# Values estimated by a neural network for real and hypothetical materials

With ML-r2SCAN+rVV10, we obtain for RbPrMg$_2$SiTe$_6$ (space group #65) (at a temperature of 300 K) a constant-volume volumetric heat capacity ρc_v of 1.13 MJ/(m³ K).

Calculations on P2S2O9 (space group Cc) (at 300 K) with ML-DFT (r2SCAN) yield a constant-volume volumetric heat capacity ρc_v of 1.93 MJ/(m³ K).

Calculations on PbZr$_3$S$_4$F$_6$ (space group #225) (at a temperature of 300 K) with ML-DFT (r2SCAN) yield a constant-volume volumetric heat capacity ρc_v of 2.27 MJ/(m³ K).

Calculations on Sr$_3$YbBiO$_6$ (space group #167) (at a temperature of 300 K) with ML-DFT (r2SCAN) yield a constant-volume volumetric heat capacity ρc_v of 2.30 MJ/(m³ K).

With ML-r2SCAN+rVV10, we obtain for UOBr$_3$ (space group #136) (at a temperature of 300 K) a constant-volume volumetric heat capacity ρc_v of 1.29 MJ/(m³ K).

With ML-DFT (r2SCAN), we obtain for Cu$_2$Te$_2$O$_5$Cl$_2$ (space group #81) (at a temperature of 300 K) a constant-volume volumetric heat capacity ρc_v of 1.96 MJ/(m³ K).

With ML-DFT (r2SCAN), we obtain for Cd$_2$ZnSe$_3$ (space group #122) (at a temperature of 300 K) a constant-volume volumetric heat capacity ρc_v of 1.50 MJ/(m³ K).

Calculations on MgAsON (space group #29) (at a temperature of 300 K) with ML-DFT (r2SCAN) yield a constant-volume volumetric heat capacity ρc_v of 2.14 MJ/(m³ K).

With ML-DFT (r2SCAN), we obtain for Ta$_2$FeNiSn$_2$ (space group #122) (at a temperature of 300 K) a constant-volume volumetric heat capacity ρc_v of 2.20 MJ/(m³ K).

Calculations on LaNi$_2$SbO$_6$ (space group #146) (at a temperature of 300 K) with ML-r2SCAN+U yield a constant-volume volumetric heat capacity ρc_v of 2.67 MJ/(m³ K).

Calculations on KBa$_2$UO$_5$ (space group #15) (at a temperature of 300 K) with ML-r2SCAN+U yield a constant-volume volumetric heat capacity ρc_v of 1.92 MJ/(m³ K).

With ML-DFT (r2SCAN), we obtain for CaPtIrO$_6$ (space group #149) (at a temperature of 300 K) a constant-volume volumetric heat capacity ρc_v of 2.41 MJ/(m³ K).

Calculations on K2TiO3 (space group Pnma) (at 300 K) with ML-DFT (r2SCAN) yield a constant-volume volumetric heat capacity ρc_v of 2.03 MJ/(m³ K).

Calculations on MgCa4Te5 (space group C2/m) (at 300 K) with ML-DFT (r2SCAN) yield a constant-volume volumetric heat capacity ρc_v of 1.29 MJ/(m³ K).

Calculations on Na$_2$CeN$_2$ (space group #164) (at a temperature of 300 K) with ML-DFT (r2SCAN) yield a constant-volume volumetric heat capacity ρc_v of 2.27 MJ/(m³ K).

Calculations on BaAlSnH (space group P3m1) (at 300 K) with ML-DFT (r2SCAN) yield a constant-volume volumetric heat capacity ρc_v of 1.29 MJ/(m³ K).